Compound; Theory; Result
LaOF (101) [P4/nmm]/Sr3V2O8 (0001) [R-3m] stack; ML-r2SCAN+rVV10 with HSE06 band edges; valence band step from Sr3V2O8 to LaOF 0.46 eV
GaSb (110) [F-43m]/Ge (100) [Fd-3m] stack, lattice match 2; ML-r2SCAN+rVV10 with HSE06 band edges; valence band step from Ge to GaSb -0.19 eV
Cu3VSe4 (110) [P-43m]/SiS2 (010) [Ibam] stack; ML-r2SCAN+rVV10 with HSE06 band edges; valence band step from SiS2 to Cu3VSe4 2.56 eV
SnTe (100) [Fm-3m]/CuInSe2 (101) [I-42d] stack; ML-r2SCAN+rVV10 with HSE06 band edges; valence band step from CuInSe2 to SnTe 0.91 eV